Crystal & Space group & System & Theory & Remark & Result \\
\hline
orthorhombic UK$_{2}$As$_{2}$ & Ibam & - & ML-r2SCAN+rVV10 & - & estimated band gap 0.2 eV \\
ScOsH5 & Cmcm & Ta on Os's site & ML-r2SCAN+rVV10 with HSE06 band edges & further charges may be stable & transition level above valence band (0/-1) 1.8 eV \\
film of P2$_{1}$3 CoSi(110) on I-42d CuGaSe$_{2}$(103) & - & - & ML-r2SCAN+rVV10 with HSE06 band edges & this method failed a lab check & electron barrier 0.6 eV \\
P63mc MoN(11-20) on P21/m HfS3(001) & - & - & ML-r2SCAN+rVV10 with HSE06 band edges & this method failed a lab check & electron barrier 0.2 eV \\